Neural-network predictions (not calculations)

ML-r2SCAN with hybrid band edges predicts that amorphous Si2Nb2O9 on monolayer MoTe2 (remark: a learned potential made the glass; this method failed a lab check) has an electron tunneling barrier of 0.13 eV.

ML-r2SCAN with hybrid band edges gives a-Ta0.9Hf0.1O2.45 on top of 4H-SiC (remark: a learned potential made the glass; this method failed a lab check) an electron tunneling barrier of 0.37 eV.

ML-r2SCAN with hybrid band edges gives a-Hf0.7Sc0.3O1.85 on top of 4H-SiC (remark: a learned potential made the glass; this method failed a lab check) an electron tunneling barrier of 0.80 eV.

ML-r2SCAN with hybrid band edges gives a-Nb0.9Si0.1O2.45 on top of SiGe (remark: a learned potential made the glass; this method failed a lab check) an electron tunneling barrier of 0.45 eV.

ML-r2SCAN with hybrid band edges gives a-NdO1.09N0.27 on top of Si (remark: a learned potential made the glass; this method failed a lab check; 4f levels left out) an electron tunneling barrier of 1.00 eV.

ML-r2SCAN with hybrid band edges predicts that a-Ga0.5Si0.5O1.07N0.46 on top of InP (remark: a learned potential made the glass; this method failed a lab check) has an electron tunneling barrier of 2.05 eV.

ML-r2SCAN with hybrid band edges predicts that a-Lu0.6Hf0.4O1.7 on top of Si3Ge (remark: a learned potential made the glass; this method failed a lab check) has an electron tunneling barrier of 2.03 eV.

ML-r2SCAN with hybrid band edges gives amorphous Ti0.8Ga0.2O1.9 on Ge (remark: a learned potential made the glass; this method failed a lab check) an electron tunneling barrier of 1.20 eV.

ML-r2SCAN with hybrid band edges predicts that a-AlSmO3 on top of MoTe2 monolayer (remark: a learned potential made the glass; this method failed a lab check; 4f levels left out) has an electron tunneling barrier of 2.45 eV.

ML-r2SCAN with hybrid band edges gives a-Ho0.7Ti0.3O1.2N0.3 on top of MoSe2 monolayer (remark: a learned potential made the glass; this method failed a lab check; 4f levels left out) an electron tunneling barrier of 2.25 eV.

ML-r2SCAN with hybrid band edges predicts that a-Dy0.6Hf0.4O1.7 on top of MoS2 monolayer (remark: a learned potential made the glass; this method failed a lab check; 4f levels left out) has an electron tunneling barrier of 3.24 eV.

ML-r2SCAN with hybrid band edges gives amorphous Y0.7Ta0.3O1.8 on 4H-SiC (remark: a learned potential made the glass; this method failed a lab check) an electron tunneling barrier of 0.21 eV.

ML-r2SCAN with hybrid band edges gives a-P0.6Si0.4O2.3 on top of 4H-SiC (remark: a learned potential made the glass; this method failed a lab check) an electron tunneling barrier of 4.33 eV.

ML-r2SCAN with hybrid band edges predicts that a-Hf0.8Ca0.2O1.8 on top of InAlAs2 (remark: a learned potential made the glass; this method failed a lab check) has an electron tunneling barrier of 1.97 eV.

ML-r2SCAN with hybrid band edges gives amorphous Ga0.9Sm0.1O1.5 on 4H-SiC (remark: a learned potential made the glass; this method failed a lab check; 4f levels left out) an electron tunneling barrier of -0.82 eV.

ML-r2SCAN with hybrid band edges predicts that a-Zr0.9Zn0.1O1.9 on top of 4H-SiC (remark: a learned potential made the glass; this method failed a lab check) has an electron tunneling barrier of 0.33 eV.

ML-r2SCAN with hybrid band edges gives a-La0.8Al0.2O1.71Zn0.19 on top of 4H-SiC (remark: a learned potential made the glass; this method failed a lab check) an electron tunneling barrier of 0.31 eV.

ML-r2SCAN with hybrid band edges predicts that amorphous Ba2Nb2O7 on Si (remark: a learned potential made the glass; this method failed a lab check) has an electron tunneling barrier of 1.08 eV.

ML-r2SCAN with hybrid band edges predicts that amorphous Sr0.6Ca0.4O1 on GaN (remark: a learned potential made the glass; this method failed a lab check) has an electron tunneling barrier of 1.02 eV.

ML-r2SCAN with hybrid band edges predicts that amorphous Nb0.9Hf0.1O2.45 on 4H-SiC (remark: a learned potential made the glass; this method failed a lab check) has an electron tunneling barrier of -0.17 eV.

ML-r2SCAN with hybrid band edges predicts that a-La0.8Al0.2O1.5 on top of InGaAs2 (remark: a learned potential made the glass; this method failed a lab check) has an electron tunneling barrier of 2.91 eV.

ML-r2SCAN with hybrid band edges predicts that a-Zr0.9Ta0.1O1.49N0.37 on top of GaN (remark: a learned potential made the glass; this method failed a lab check) has an electron tunneling barrier of 0.81 eV.

ML-r2SCAN with hybrid band edges predicts that a-P0.9Y0.1O2.4 on top of InGaP2 (remark: a learned potential made the glass; this method failed a lab check) has an electron tunneling barrier of 4.31 eV.

ML-r2SCAN with hybrid band edges gives a-Nd0.6Eu0.4O1.5 on top of Si (remark: a learned potential made the glass; this method failed a lab check; 4f levels left out) an electron tunneling barrier of 1.53 eV.